Machine-learning estimates, not calculations

surrogate r2SCAN+rVV10 run on Pm-3m LuMg(100) on Fm-3m CoSi2(111) finished: work of separation (WoS) = 3.7 J/m2
surrogate r2SCAN+rVV10 run on Pnma Ir2Si(100) on Fm-3m HoN(100) (remark: this method failed a lab check: work of separation) finished: work of separation (WoS) = 2.89 J/m2
surrogate r2SCAN+rVV10 run on I4/mcm Fe2B(001) on Fm-3m Rb2TeCl6(100) (remark: this method failed a lab check: work of separation) finished: work of separation (WoS) = 0.41 J/m2
surrogate r2SCAN+rVV10 run on Pm-3m LaCd(110) on P-6m2 TaN(10-10) finished: work of separation (WoS) = 2.26 J/m2
surrogate r2SCAN+rVV10 run on Hf₂Ge (112) deposited on trigonal lanthanum oxide (0001) (remark: this method failed a lab check: work of separation) finished: work of separation (WoS) = 1.77 J/m2
surrogate r2SCAN+rVV10 run on I4/mcm Ta5Si3(211) on P63/mmc Zr(10-11) finished: work of separation (WoS) = 4.04 J/m2
surrogate r2SCAN+rVV10 run on I-42d CuGaSe2(101) on P2/c YTaO4(010) finished: work of separation (WoS) = 0.42 J/m2
surrogate r2SCAN+rVV10 run on P63/mmc Os(0001) on I4/mcm Ni2B(101) finished: work of separation (WoS) = 5.2 J/m2
surrogate r2SCAN+rVV10 run on LiTl (110) deposited on trigonal lanthanum oxide (0001) (remark: this method failed a lab check: work of separation) finished: work of separation (WoS) = 0.91 J/m2
surrogate r2SCAN+rVV10 run on niobium diboride (0001) deposited on HfIr₃ (100) finished: work of separation (WoS) = 6.86 J/m2
surrogate r2SCAN+rVV10 run on P63/mmc AuSn(10-10) on I4/m Nb4N5(100) finished: work of separation (WoS) = 1.37 J/m2
surrogate r2SCAN+rVV10 run on Nb₆C₅ (111̄) deposited on Ir₃Si₄ (100) finished: work of separation (WoS) = 3.65 J/m2
surrogate r2SCAN+rVV10 run on tantalum hemicarbide (0001) deposited on chromium tribromide (0001) (remark: this method failed a lab check: work of separation) finished: work of separation (WoS) = 0.76 J/m2
surrogate r2SCAN+rVV10 run on silica (001) [P4₃2₁2] deposited on Rb₂PtC₂ (101̄0) finished: work of separation (WoS) = 0.89 J/m2
surrogate r2SCAN+rVV10 run on VTc (111) deposited on zinc telluride (111)A (remark: this method failed a lab check: work of separation) finished: work of separation (WoS) = 2.52 J/m2
surrogate r2SCAN+rVV10 run on tin dioxide (100) deposited on neodymium scandate (001) finished: work of separation (WoS) = 2.48 J/m2
surrogate r2SCAN+rVV10 run on CuPd(110) on TaSi2(11−21) (C40 structure) (remark: this method has passed no lab check, and failed one on pairs that react) finished: interfacial cleavage energy = 3.69 J/m2
surrogate r2SCAN+rVV10 run on hafnium dihydride (101) deposited on Hf₅Te₄ (110) finished: work of separation (WoS) = 1.19 J/m2
surrogate r2SCAN+rVV10 run on ruthenium dioxide (100) deposited on Sc₃InN (110) finished: work of separation (WoS) = 4.52 J/m2
surrogate r2SCAN+rVV10 run on Fm-3m Co(110) on P63/mmc Zr(10-11) finished: work of separation (WoS) = 4.51 J/m2
surrogate r2SCAN+rVV10 run on silicon carbide (100) [F4̄3m] deposited on thorium diselenide (100) finished: work of separation (WoS) = 2.5 J/m2
surrogate r2SCAN+rVV10 run on BaNbO₃ (110) deposited on cubic cadmium sulfide (100) (remark: this method failed a lab check: work of separation) finished: work of separation (WoS) = 1.61 J/m2
surrogate r2SCAN+rVV10 run on copper (111) deposited on lanthanum antimonide (100) finished: work of separation (WoS) = 1.74 J/m2
surrogate r2SCAN+rVV10 run on SrAg₅ (101̄0) deposited on Pt₃Si (110) finished: work of separation (WoS) = 2.56 J/m2